crystal, symmetry, case, functional, remark, result
monoclinic PtNiSi2(10-2) surface, "P21/m, monoclinic", -, ML-RPBE, -, adsorption energy of H by RPBE -0.6 eV
ErGa3 on Si(001), -, -, ML-r2SCAN with HSE06 band edges, this method failed a lab check; 4f levels left out, electron barrier 0.2 eV
I-42d CuBS2(101) on F-43m ScPtSb(110), -, -, ML-r2SCAN+rVV10, this method failed a lab check, work of separation 1.3 J/m²
monoclinic MoLaN3, "Cm, monoclinic", -, ML-r²SCAN, -, static dielectric constant 34
WS2 monolayer–a-La0.8Y0.2O1.29N0.14 interface, -, -, ML-r2SCAN with hybrid band edges, a learned potential made the glass; this method failed a lab check, electron barrier 2.8 eV
TiNi12FeZn2, P4/mmm, (103) surface, ML-RPBE, -, adsorption energy of N by RPBE -0.6 eV
Co(0001) bonded to litharge-structured PbO(001), -, -, ML-r2SCAN+rVV10 with HSE06 band edges, -, electron barrier 0.6 eV
monoclinic ScBiRb2Te4(111) surface, "P2/m, monoclinic", from the bulk band edges, ML-HSE06, -, ionization energy 4.6 eV
triclinic dipotassium tetraborate, "P-1, triclinic", -, ML-r²SCAN, without LO-TO splitting, highest zone-center phonon 1536 cm⁻¹
Nd2Th3, R-3m, -, ML-PBEsol with spin–orbit coupling, -, phonon-limited resistivity at 300 K 45 μΩ cm
tetragonal In5CuS8, "P-42m, tetragonal", "S vacancy (VS), under the most favorable growth conditions for the defect", ML-r2SCAN with HSE06 band edges, further charges may be stable, formation energy with Fermi level in mid gap 0.9 eV
trigonal Fe4SrO7, "P-31c, trigonal", -, ML-r2SCAN+U, -, estimated band gap 2.3 eV
Ga(010)/ZrNCl monolayer, -, -, ML-r2SCAN+rVV10 with HSE06 band edges, this method failed a lab check, electron barrier 0.2 eV
amorphous Se91La9 oxynitride with 27% N, -, -, ML-HSE06, a learned potential made the glass, estimated gap with tail states 3.4 eV
orthorhombic InSn3CN5F4, "Cmme, orthorhombic", -, ML-r2SCAN+rVV10, -, formation energy -1.1 eV per atom
hexagonal In3Ni2AuSc3, "P-62m, hexagonal", -, ML-r²SCAN, -, shear modulus 48 GPa
trigonal Pr2O3(0001) on cubic TaN(100), -, -, ML-r2SCAN+rVV10, this method failed a lab check, work of separation 1.9 J/m²
SrCuSbOSe2, P21/m, "interstitial H, in the growth that favours it most", ML-r2SCAN with HSE06 band edges, further charges may be stable, formation energy with Fermi level in mid gap 1.4 eV
hexagonal AuAgY2O4, "P-6m2, hexagonal", -, ML-r²SCAN, without LO-TO splitting, highest zone-center phonon 670 cm⁻¹
Ba0.5Ca0.5Zr0.5Hf0.5O3/YScO3 heterostructure on a (001) BaSnO3 substrate, -, -, an ML model of a dielectric-dependent hybrid with spin–orbit coupling, this method failed a lab check, hole barrier from the first layer into the second -0.6 eV
KYPdS3, C2/m, -, ML-HSE06, -, static dielectric constant 12
CuFeCl4, P-42c, (001) surface, ML-r2SCAN+U+rVV10, -, ionization energy 6.6 eV
orthorhombic Al2CeN3, "Cmc21, orthorhombic", "neutral Al vacancy (VAl), Al-rich", ML-r²SCAN, -, formation energy 4.4 eV
orthorhombic calcium selenite, "Cmcm, orthorhombic", "migration of the O vacancy, path: the easiest", ML-r2SCAN on a learned potential's paths, -, migration barrier 0.6 eV